# ML estimates for real and hypothetical materials

rhombohedral LaAlO3(10-14) on an orthorhombic ScAlN2(110) [wurtzite (10-10)] substrate by ML-r²SCAN+rVV10 → interfacial dipole 0.2 eV
CuS7Sb3Si (P6_3, #173) by ML-r²SCAN shifted to the HSE06 gap → refractive index n in the crystallographic c direction at λ = 589 nm 3.1
Ca3F12K2Rb (R-3, #148) by ML-r²SCAN+U shifted to the HSE06 gap → refractive index at 589 nm (E ⊥ c) 1.6
Au2CaIn4Rh (R-3m, #166) by ML-r2SCAN → DOS at EF 0.39 per eV per atom
Y4Hf2Cu6Pd3Pt3 (P-6m2) by ML-r2SCAN → product of resistivity and mean free path 18 ×10⁻¹⁶ Ω m²
AuCuS2Zn (R3m, #160) by ML-r2SCAN → cohesive energy per atom 3.3 eV atom⁻¹
VO(AsO4) (Pna21), at 300 K by ML-r2SCAN → phonon frequency at which cumulative κ_lat reaches 50% of the total 61 1/cm
C14H8Y2O6U (P-1) by ML-r²SCAN+rVV10 → universal anisotropy 5